Task: estimate the ML-r²SCAN+rVV10 result for tetragonal Hf<sub>2</sub>Co in I4/mcm, #140.
Answer: G 32.1 GPa

Q: What does ML-r²SCAN+U+rVV10 give for orthorhombic VP<sub>2</sub>O<sub>7</sub> in Fdd2, #43?
A: The G is 36.8 GPa.

Task: estimate the ML-DFT-r2SCAN result for orthorhombic KCu<sub>9</sub>Bi<sub>4</sub>Rh in Pmmm, #47.
Answer: G 20.2 GPa

Task: estimate the ML-DFT-r2SCAN result for Ba4Sr6Ca8Al2Ag3 in P-31m.
Answer: G 9.1 GPa